Surrogate-model predictions

| compound | theory | remark | W_sep [J m⁻²] |
|---|---|---|---|
| LaGa₂ (101̄2) on PbS (100) | ML-estimated r2SCAN+rVV10 | this method failed a lab check: work of separation | 1.55 |
| Zr (101̄1) on Mg₂SiO₄ (100) | ML-estimated r2SCAN+rVV10 | this method failed a lab check: work of separation | 1.42 |
| P63/mmc Ru(0001) on P63/mmc NiSb(10-11) | ML-estimated r2SCAN+rVV10 | - | 3.19 |
| TiC (100) on Nb₃Si₂ (100) | ML-estimated r2SCAN+rVV10 | - | 3.16 |
| P21/c MoO2(010) on I-42d CuGaS2(103) | ML-estimated r2SCAN+rVV10 | this method failed a lab check: work of separation | 0.92 |
| Cr₂AlC (101̄0) on BaNb₄O₆ (001) | ML-estimated r2SCAN+rVV10 | - | 1.27 |
| I4/mmm In(001) on Fddd RuGa2(001) | ML-estimated r2SCAN+rVV10 | this method failed a lab check: work of separation | 2.01 |
| MgAu (110) on Li₂AgSb (110) | ML-estimated r2SCAN+rVV10 | this method failed a lab check: work of separation | 1.44 |
| Cmcm ZrSi2(010) on Fd-3m LiGa(111) | ML-estimated r2SCAN+rVV10 | - | 1.84 |
| Pnma CoB(210) on I4/mmm XeF2(101) | ML-estimated r2SCAN+rVV10 | this method failed a lab check: work of separation | 1.97 |
| ScSb (100) on SnO (001) | ML-estimated r2SCAN+rVV10 | this method failed a lab check: work of separation | 0.39 |
| P213 CoSi(100) on P42/mnm MnO2(100) | ML-estimated r2SCAN+rVV10 | this method failed a lab check: work of separation | 2.03 |
| V₈N (110) on NiSi (111) | ML-estimated r2SCAN+rVV10 | - | 4.84 |
| Nb₃Pt (111) on TaC (100) | ML-estimated r2SCAN+rVV10 | - | 3.38 |
| RbLaSe₂ (112̄0) on Li₂CeP₂ (101̄1) | ML-estimated r2SCAN+rVV10 | - | 0.71 |
| Pnnm CaCl2(010) on P63/mmc LiNbO2(0001) | ML-estimated r2SCAN+rVV10 | - | 0.29 |
| RbAu (110) on Ba₃Nb₂O₈ (011̄2) | ML-estimated r2SCAN+rVV10 | - | 0.71 |
| NaTmS₂ (101̄4) on CaZrO₃ (001) | ML-estimated r2SCAN+rVV10 | - | 0.91 |
| TiO₂ (100) [P4₂/mnm] on BiOI (001) | ML-estimated r2SCAN+rVV10 | - | 0.17 |
| Pm-3m ScRh3(100) on Fm-3m NaBr(100) | ML-estimated r2SCAN+rVV10 | this method failed a lab check: work of separation | 0.56 |
| MgSe (100) on BeO (101̄0) | ML-estimated r2SCAN+rVV10 | - | 0.45 |
| TiAl(101) on Ca-ended CaZrO3(010) (orthorhombic perovskite structure) | ML-estimated r2SCAN+rVV10 | this method failed a lab check: a work of adhesion's change between two substrates | 1.44 |
| LaPt₂ (111) on monoclinic MoO₂ (101̄) | ML-estimated r2SCAN+rVV10 | - | 3.1 |
| Mo₅Si₃ (100) on Pt (111) | ML-estimated r2SCAN+rVV10 | - | 4.87 |
| LiZn (110) on Zr (101̄0) | ML-estimated r2SCAN+rVV10 | - | 2.35 |
| Im-3m Mo(110) on P4/mbm Ta3B2(100) | ML-estimated r2SCAN+rVV10 | - | 5.3 |
| Fm-3m Au(100) on F-43m CuI(110) | ML-estimated r2SCAN+rVV10 | this method failed a lab check: work of separation | 0.92 |
| Cmcm HfSi2(010) on Fd-3m ZnAl2O4(100) | ML-estimated r2SCAN+rVV10 | this method failed a lab check: work of separation | 2.98 |
| Ti (0001) on top of TiSi₂ (111) (C49 type) | ML-estimated r2SCAN+rVV10 | this method has passed no lab check, and failed one on pairs that react | 4.35 |
| F-43m InP(110) on I-42d CdSnP2(110) | ML-estimated r2SCAN+rVV10 | - | 1.64 |
| Fd-3m LiZn(111) on P63/mmc La(0001) | ML-estimated r2SCAN+rVV10 | - | 1.47 |
| Fm-3m Au(110) on F-43m ScPtSb(100) | ML-estimated r2SCAN+rVV10 | this method failed a lab check: work of separation | 2.19 |